Estimated by a model fitted to DFT

Ca3WO6 (001) [P21/c] on ZnCN2 (100) [I-42d] by ML-r2SCAN+rVV10 -> ideal work of separation (W_sep) 0.9 J/m²
Sr2ZnN2 (001) [I4/mmm] on RbTmS2 (0001) [R-3m] by ML-r2SCAN+rVV10 -> ideal work of separation (W_sep) 0.2 J/m²
NbIr3 (110) [Pm-3m] on MoO2 (10-1) [P21/c] by ML-r2SCAN+rVV10 -> ideal work of separation (W_sep) 2.8 J/m²
YSi2 (10-11) [P6/mmm] on Na (100) [Im-3m] by ML-r2SCAN+rVV10 -> ideal work of separation (W_sep) 0.8 J/m²
Mo3Si (110) [Pm-3n] on PtAl (110) [P213] by ML-r2SCAN+rVV10 -> ideal work of separation (W_sep) 4.8 J/m²
Au (110) [Fm-3m] on Zr5Al3C (0001) [P63/mcm] by ML-r2SCAN+rVV10 -> ideal work of separation (W_sep) 3.8 J/m²
TaN (10-10) [P-6m2] on Zr3Al3C5 (0001) [P63/mmc] by ML-r2SCAN+rVV10 -> ideal work of separation (W_sep) 3.1 J/m²
Nb3Au (100) [Pm-3n] on Ti5Si3 (10-10) [P63/mcm] by ML-r2SCAN+rVV10 -> ideal work of separation (W_sep) 4 J/m²
ZrN (100) [Fm-3m] on ScB2 (10-11) [P6/mmm] by ML-r2SCAN+rVV10 -> ideal work of separation (W_sep) 2 J/m²
YPd3 (111) [Pm-3m] on Ti3Al (0001) [P63/mmc] by ML-r2SCAN+rVV10 -> ideal work of separation (W_sep) 3.9 J/m²
P4/mbm V3B2(110) on F-43m CdS(110) by ML-r2SCAN+rVV10 (remark: this method failed a lab check: work of separation) -> ideal work of separation (W_sep) 2.9 J/m²
FeAl3Si2 (110) [Pbcn] on BaPd (010) [Cmcm] by ML-r2SCAN+rVV10 -> ideal work of separation (W_sep) 1.8 J/m²
Li(110) on BaO(110) (rock salt structure) by ML-r2SCAN+rVV10 (remark: this method failed a lab check: a work of adhesion's change between two substrates) -> separation work 1.2 J/m²
ScB2 (11-20) [P6/mmm] on SnO (001) [P4/nmm] by ML-r2SCAN+rVV10 (remark: this method failed a lab check: work of separation) -> ideal work of separation (W_sep) 1 J/m²
Fm-3m Pt(111) on Pm-3m Ca3BiN(110) by ML-r2SCAN+rVV10 (remark: this method failed a lab check: work of separation) -> ideal work of separation (W_sep) 1.8 J/m²
P4/mmm MnPt(101) on I4/mcm W5Si3(110) by ML-r2SCAN+rVV10 -> ideal work of separation (W_sep) 3.9 J/m²
LaPd3 (110) [Pm-3m] on Pt (111) [Fm-3m] by ML-r2SCAN+rVV10 -> ideal work of separation (W_sep) 3.5 J/m²
Ti3AlC2 (0001) [P63/mmc] on SrPd2 (111) [Fd-3m] by ML-r2SCAN+rVV10 -> ideal work of separation (W_sep) 2.8 J/m²
P4/mmm Ba2Nb5O9(001) on P-3m1 Ba5Ta4O15(0001) by ML-r2SCAN+rVV10 (remark: this method failed a lab check: work of separation) -> ideal work of separation (W_sep) 1 J/m²
Pm-3m ScRh3(111) on P63/mmc Ti2GaC(0001) by ML-r2SCAN+rVV10 -> ideal work of separation (W_sep) 5 J/m²
TaC (001) (rock salt type)–V (110) interface by ML-r2SCAN+rVV10 (remark: this method has passed no lab check, and failed one on pairs that react) -> separation work 4.3 J/m²
TiAl3 (101) [I4/mmm] on PtSi (101) [Pnma] by ML-r2SCAN+rVV10 -> ideal work of separation (W_sep) 3.3 J/m²
Ti6O (10-10) [P-31c] on CrB (021) [Cmcm] by ML-r2SCAN+rVV10 -> ideal work of separation (W_sep) 6.3 J/m²
Sc2O2S (0001) [P63/mmc] on CaMg2Bi2 (0001) [P-3m1] by ML-r2SCAN+rVV10 -> ideal work of separation (W_sep) 0.7 J/m²